Approximate values from a learned model for known or invented materials

ML-DFT-r2SCAN predicts that ordered Hf$_{0.5}$Ti$_{0.5}$O$_{2}$ (P2$_{1}$) has a highest longitudinal phonon frequency at gamma of 827 cm-1. ML-DFT-r2SCAN predicts that CoBe4Si (P-6m2) has a density of 3.70 g/cm³. ML-DFT-r2SCAN predicts that Ga$_{5}$Ni$_{5}$Ti$_{2}$ (Pmmm) has an interband ε2 (5 eV) of 9.5. ML-r2SCAN+rVV10 and r2SCAN gives Cd$_{7}$Na$_{2}$Te$_{12}$Y$_{2}$Zn (P4/nmm) a hole polaron mass of 0.80 m_e.